Estimated by a model fitted to DFT

- monoclinic hafnium dioxide in P21/c, (Re(Hf) + K(i)) complex: estimated hybrid DFT (HSE06) (remark: shallow levels aren't counted) E(3+/2+) - E_VBM 2.38 eV
- wurtzite AlN in P63mc, Nb on Al's site next to Y on Al's site: surrogate hybrid DFT (HSE06) Eb (neutral defects, positive = bound) 0.29 eV
- corundum (aluminium oxide), (Na(Al) + Zn(Al)) complex: ML-estimated hybrid DFT (HSE06) (remark: shallow levels aren't counted) E(0/-) - E_VBM 1.19 eV
- hafnium(IV) silicate in I41/amd, (Al(Si) + Te(O)) complex: ML-predicted hybrid DFT (HSE06) (remark: shallow levels aren't counted) E(-/3-) - E_VBM 7.03 eV
- hexagonal lanthanum(III) oxide, (As(O) + Va(O)) complex: ML-hybrid DFT (HSE06) Eb (Fermi level at the conduction band minimum, positive = bound) 0.53 eV
- tin(IV) oxide in P42/mnm, vacancy-mediated carbon diffusion on the tin sublattice, rutile, net charge -4: surrogate DFT (r2SCAN) migration barrier 2.72 eV
- beta-carborundum, (As(C) + B(Si)) complex: surrogate hybrid DFT (HSE06) (remark: shallow levels aren't counted) E(+/0) - E_VBM 0.1 eV
- yttrium aluminium garnet in Ia-3d, W(i) diffusion, garnet, net charge 0: ML-DFT (r2SCAN) migration barrier 1.18 eV
- hexagonal boron nitride, (Ba(B) + Cl(i)) complex: estimated hybrid DFT (HSE06) Eb (Ba(B)^{+} + Cl(i)^{+} -> (Ba(B)-Cl(i))^{2+}, positive = bound) 0.69 eV
- wurtzite GaN in P63mc, interstitial Cr next to interstitial F: ML-hybrid DFT (HSE06) (remark: shallow levels aren't counted) E(2+/+) - E_VBM 0.8 eV
- zinc-blende aluminium arsenide in F-43m, (Ga(Al) + Va(Al)) complex: surrogate hybrid DFT (HSE06) (remark: shallow levels aren't counted) E(0/-) - E_VBM 0.71 eV
- diamond cubic elemental silicon, (Cr(Si) + Li(i)) complex: surrogate hybrid DFT (HSE06) (remark: shallow levels aren't counted) E(2+/+) - E_VBM 0.05 eV
- CuAu-I ordered In0.5Ga0.5As, (Al(Ga) + Sr(Ga)) complex, ordered mixed crystal: estimated hybrid DFT (HSE06) Eb (Al(Ga)^{0} + Sr(Ga)^{-} -> (Al(Ga)-Sr(Ga))^{-}, positive = bound) 0.03 eV
- baddeleyite (zirconium oxide), (In(Zr) + W(Zr)) complex: ML-estimated hybrid DFT (HSE06) Eb (In(Zr)^{-} + W(Zr)^{-} -> (In(Zr)-W(Zr))^{2-}, positive = bound) -0.11 eV
- β-Si3N4 in P63/m, Sn on Si's site next to a vacancy of N: ML-hybrid DFT (HSE06) Eb (Sn(Si)^{0} + Va(N)^{-} -> (Sn(Si)-Va(N))^{-}, positive = bound) 2.24 eV
- zinc-blende ZnSe in F-43m, Be on Zn's site next to O on Se's site: ML-predicted hybrid DFT (HSE06) Eb (Be(Zn)^{0} + O(Se)^{0} -> (Be(Zn)-O(Se))^{0}, positive = bound) 0.05 eV
- alpha-quartz SiO2 in P3221, Re on Si's site next to a vacancy of Si: ML-predicted hybrid DFT (HSE06) Eb (Fermi level at the valence band maximum, positive = bound) 0.87 eV
- ordered Hf0.5Zr0.5O2 in Pc, (C(O) + Ge(Hf)) complex, ordered mixed crystal: ML-estimated hybrid DFT (HSE06) Eb (C(O)^{2+} + Ge(Hf)^{0} -> (C(O)-Ge(Hf))^{2+}, positive = bound) 2.42 eV
- monoclinic gallia, (Na(Ga) + Li(i)) complex: surrogate hybrid DFT (HSE06) Eb (Na(Ga)^{2-} + Li(i)^{+} -> (Na(Ga)-Li(i))^{-}, positive = bound) 1.28 eV
- CaF2 in Fm-3m, S migration by the interstitial mechanism, fluorite-type, charge 0: ML-predicted DFT (r2SCAN) migration barrier 0.67 eV
- cubic diamond (carbon), (O(C) + N(i)) complex: estimated hybrid DFT (HSE06) (remark: shallow levels aren't counted) E(+/0) - E_VBM 1.8 eV